Estimated by a model fitted to DFT

1. R-3m RbLuS2(10-11) on R-3m RbHoSe2(10-14): ML-predicted r2SCAN+rVV10 work of separation W_sep 0.37 J/m^2
2. WC(112̄0) (P6̄m2) grown on Pd₅B₂(100) (C2/c): ML-predicted r2SCAN+rVV10 work of separation W_sep 4.44 J/m^2
3. Fd-3m TiW(110) [bcc (110)] on I-42d CuGaSe2(110): ML-predicted r2SCAN+rVV10 (remark: this method failed a lab check: work of separation) work of separation W_sep 2.65 J/m^2
4. R-3m Y2C(0001) on P6322 Ni3N(0001): ML-predicted r2SCAN+rVV10 work of separation W_sep 4.17 J/m^2
5. P42/mnm TaO2(100) on R-3 ZnGeO3(0001): ML-predicted r2SCAN+rVV10 (remark: this method failed a lab check: work of separation) work of separation W_sep 0.58 J/m^2
6. PtAl(111) (P2₁3) grown on W(100) (Pm3̄n): ML-predicted r2SCAN+rVV10 work of separation W_sep 4.78 J/m^2
7. Ta₂C(101̄0) (P3̄m1) grown on PbSe(100) (Fm3̄m): ML-predicted r2SCAN+rVV10 (remark: this method failed a lab check: work of separation) work of separation W_sep 3.02 J/m^2
8. CuAu₃(110) (Pm3̄m) grown on Ti₅Se₄(100) (I4/m): ML-predicted r2SCAN+rVV10 work of separation W_sep 1.57 J/m^2
9. LaCuO₃(101̄4) (R3̄c) grown on GaN(110) (F4̄3m): ML-predicted r2SCAN+rVV10 (remark: this method failed a lab check: work of separation) work of separation W_sep 2.31 J/m^2
10. AgMg(110) on LaPO4(001) (monazite structure): ML-predicted r2SCAN+rVV10 (remark: this method failed a lab check: a work of adhesion's change between two substrates) work of separation W_sep 0.76 J/m^2
11. Fe(100) (Im3̄m) grown on TeO₃(112̄0) (R3̄c): ML-predicted r2SCAN+rVV10 (remark: this method failed a lab check: work of separation) work of separation W_sep 3.84 J/m^2
12. NbRu(110) (P4/mmm) grown on V(110) (Im3̄m): ML-predicted r2SCAN+rVV10 work of separation W_sep 5.53 J/m^2